Rough figures, taken from calculations and perturbed at random.

According to approximate r²SCAN, the segregation energy (from the interior of GaN) for an interstitial hydrogen atom at the interface of In₀.₂₅Ga₀.₇₅N grown on (0001)-oriented GaN (areal density 0.95 × 10¹⁴ cm⁻²) equals about -0.6 eV.
The predicted segregation energy (from the interior of Si) for Pb in place of Ge or Si at the interface of Si0.75Ge0.25 on Si(110) (1.19×10¹⁴ per cm²) (remark: the alloy is an ordered stand-in), using approximate HSE06, is 0.0 eV.
The approximate r²SCAN value of the segregation energy (from the interior of Si0.75Ge0.25) for Sb substituting for Ge or Si at the Si₀.₇₅Ge₀.₂₅/Si(110) heterointerface (areal density 0.6 × 10¹⁴ cm⁻²) (remark: the alloy is an ordered stand-in) is about 0.07 eV.
With exchange and correlation described by approximate HSE06, the segregation energy (from the interior of GaAs) for substitutional Bi on the As site at the In₀.₂₅Ga₀.₇₅As/GaAs(001) interface (areal density 1.56 × 10¹⁴ cm⁻²) is 0.0 eV.
Approximate HSE06 predicts the segregation energy (from the interior of GaN) for a substitutional Be impurity (Al or Ga site) at the Al₀.₂₅Ga₀.₇₅N/GaN(0001) interface (areal density 2.85 × 10¹⁴ cm⁻²) to be about 0.0 eV.
Q: What is the approximate HSE06 segregation energy (from the interior of GaN) for substitutional Bi on the N site at the AlN/GaN(0001) interface (areal density 2.85 × 10¹⁴ cm⁻²)? A: 0.0 eV.
For Li as an interstitial at the interface of Ge on Si(001) (1.69×10¹⁴ per cm²), we find the approximate r²SCAN segregation energy (from the interior of Ge) to be about 0.0 eV.
For reference, the approximate HSE06 segregation energy (from the interior of Al0.25Ga0.75N) for substitutional S on the N site at the Al₀.₂₅Ga₀.₇₅N/GaN(0001) interface (areal density 2.85 × 10¹⁴ cm⁻²) is about -0.18 eV.
The segregation energy (from the interior of Si) that approximate HSE06 assigns to the GaP/Si(001) heterojunction with Se replacing an interfacial Si atom (areal density 1.69 × 10¹⁴ cm⁻²) is about -0.11 eV.
The entry for a substitutional S impurity (As or P site) at the In₀.₅Ga₀.₅P/GaAs(001) interface (areal density 0.78 × 10¹⁴ cm⁻²) records the approximate r²SCAN segregation energy (from the interior of In0.5Ga0.5P) as about -0.01 eV.
Within the approximate HSE06 approximation, the segregation energy (from the interior of GaN) for a substitutional Mg impurity (Al or Ga site) at the Al₀.₂₅Ga₀.₇₅N/GaN(0001) interface (areal density 2.85 × 10¹⁴ cm⁻²) takes the value -0.04 eV.
With the approximate HSE06 functional, the segregation energy (from the interior of In0.5Ga0.5As) for a substitutional Zn impurity (Ga or In site) at the In₀.₅Ga₀.₅As/InP(001) interface (areal density 1.43 × 10¹⁴ cm⁻²) works out to 0.0 eV.
